RbMgVO4 (Cmcm, orthorhombic) by ML-r2SCAN + spin-orbit coupling → CB spin splitting 0.0 meV